Estimated by a model fitted to DFT

formula, case, theory, migration barrier [eV]
4H-SiC, "diffusion of interstitial tantalum, +1 charge state", ML-predicted DFT (r2SCAN), 2.34